Properties predicted by machine learning for known or invented materials (not simulated directly):

## TlLiSe in Pnma, neutral Tl vacancy, Tl-rich
ML-r²SCAN+rVV10 results
formation energy: 1.3 eV

## Sc2ZnGe2 in P4/mbm, neutral Ge vacancy, Ge-rich
ML-DFT (r2SCAN) results
formation energy: 1.7 eV

## AsPO5 in P212121, neutral V_As, in the arsenic-rich limit
ML-DFT (r2SCAN) results
formation energy: 10.6 eV

## NiRu4Si in P4/mcc, neutral V_Ni, in the nickel-rich limit
ML-DFT (r2SCAN) results
formation energy: 1.7 eV

## Ga3CoO6 in R3, neutral V_O, in the oxygen-rich limit
ML-DFT (r2SCAN) results
formation energy: 4.6 eV

## Ge3O3N2 in Cmcm, neutral V_Ge, in the germanium-rich limit
ML-DFT (r2SCAN) results
formation energy: 6.8 eV

## CuAcSnS3 in Cmcm, neutral V_Ac, in the actinium-rich limit
ML-DFT (r2SCAN) results
formation energy: 7.3 eV

## AlTa3C2 in P63/mmc, neutral V_C, in the carbon-rich limit
ML-DFT-PBEsol results
formation energy: 1.8 eV

## V2B in I4/mcm, neutral Vac_B, in the boron-rich limit
ML-DFT (r2SCAN) results
formation energy: 3.4 eV

## CuBa2LiN2 in Pnma, neutral V_N, in the nitrogen-rich limit
ML-DFT (r2SCAN) results
formation energy: 1.8 eV

## AlFe3Zr2 in P-3m1, neutral V_Al, in the aluminum-rich limit
ML-DFT (r2SCAN) results
formation energy: 2.9 eV

## orthorhombic HfSrO3 in Pnma, neutral V_Sr, in the strontium-rich limit
ML-DFT (r2SCAN) results
formation energy: 9.9 eV

## Nb2BaO4 in Pbcm, neutral V_O, in the oxygen-rich limit
ML-DFT (r2SCAN) results
formation energy: 5.8 eV

## Mn6V5Ta in Cmmm, neutral Vac_Ta, in the tantalum-rich limit
ML-DFT (r2SCAN) results
formation energy: 2.7 eV

## HfBeSr2S5 in Cmc21, neutral V_S, in the sulfur-rich limit
ML-DFT (r2SCAN) results
formation energy: 3.3 eV

## Cd2SeS in Cm, neutral Se vacancy, Se-rich
ML-DFT (r2SCAN) results
formation energy: 2.8 eV

## Zr8Hf16CaSr7N32 in C2, neutral V_Hf, in the hafnium-rich limit
ML-DFT (r2SCAN) results
formation energy: 2.5 eV

## ReFeCaNaO6 in P21, neutral V_Na, in the sodium-rich limit
ML-DFT (r2SCAN) results
formation energy: 2.6 eV

## V2Ca2O7 in Imma, neutral Vac_Ca, in the calcium-rich limit
ML-DFT (r2SCAN) results
formation energy: 9.6 eV

## HgCu3As2F14 in P-1, neutral V_Hg, in the mercury-rich limit
ML-DFT (r2SCAN) results
formation energy: 1.9 eV

## wolframite NbInO4, neutral V_Nb, in the niobium-rich limit
ML-DFT (r2SCAN) results
formation energy: 15.4 eV

## MgRb2P2O7 in P21/c, neutral V_Rb, in the rubidium-rich limit
ML-DFT (r2SCAN) results
formation energy: 5.7 eV

## Sc4BN5 in Ama2, neutral N vacancy, N-rich
ML-DFT (r2SCAN) results
formation energy: 2.3 eV

## Zn3Cu2Zr3 in P-62m, neutral V_Zn, in the zinc-rich limit
ML-DFT (r2SCAN) results
formation energy: 1.8 eV

## SrLiB2 in P4/mmm, neutral V_Li, in the lithium-rich limit
ML-DFT (r2SCAN) results
formation energy: 0.5 eV

## Co3Mo3N in Fd-3m, neutral V_N, in the nitrogen-rich limit
ML-DFT-PBEsol results
formation energy: 2.2 eV

## Mn2GeB2 in Cmmm, neutral B vacancy, B-rich
ML-DFT (r2SCAN) results
formation energy: 0.6 eV

## HfPb3O8 in P2, neutral V_O, in the oxygen-rich limit
ML-DFT (r2SCAN) results
formation energy: 1.7 eV

## Ru3Ca2O10 in C2/m, neutral V_O, in the oxygen-rich limit
ML-DFT (r2SCAN) results
formation energy: 1.1 eV

## IrPtNaO6 in P-31c, neutral V_O, in the oxygen-rich limit
ML-DFT (r2SCAN) results
formation energy: 1.6 eV

## PdK2O2 in Immm, neutral V_O, in the oxygen-rich limit
ML-DFT (r2SCAN) results
formation energy: 3.3 eV

## Bi3AgBa2 in Fmmm, neutral V_Bi, in the bismuth-rich limit
ML-DFT (r2SCAN) results
formation energy: 0.5 eV